These calculated values have been blurred a little, so none is exact.

When the cubic bismuth orthosilicate (110)/tetragonal calcium hydride iodide (001) heterointerface is treated with approximate r2SCAN+rVV10 with HSE06 band edges, the band offset CBM(film) − CBM(substrate) is -0.6 eV.
For reference, the approximate r2SCAN+rVV10 with HSE06 band edges band offset CBM(film) − CBM(substrate) for the tin selenide (100) [Pnma]/trigonal praseodymium oxysulfide (0001) heterointerface (remark: 4f levels left out) is about -1.60 eV.
Evaluating the band offset CBM(film) − CBM(substrate) for the trigonal Ag₂BaS₂ (0001)/rhombohedral molybdenum disulfide (0001) heterointerface with approximate r2SCAN+rVV10 with HSE06 band edges gives 1.02 eV.
The approximate r2SCAN+rVV10 with HSE06 band edges functional places the band offset CBM(film) − CBM(substrate) for the orthorhombic ScAlN₂ (110) [wurtzite (10-10)]/trigonal beryllium fluoride (10-10) heterointerface at -2.08 eV.
For the rock-salt magnesium oxide (100)/orthorhombic ruthenium diarsenide (101) heterointerface, the band offset CBM(film) − CBM(substrate) at the approximate r2SCAN+rVV10 with HSE06 band edges level of theory is 3.7 eV.
